# ML estimates for real and hypothetical materials

Cd3Mo2O10H2 (P-1, #2) was studied in ML-r2SCAN+U, where its predicted direct gap Eg^dir equals 3.78 eV.

AlCuBaGe2 (I-4m2, #119) was studied in ML-r²SCAN, where its logarithmic derivative of the magnetic moment with respect to volume equals 0.75.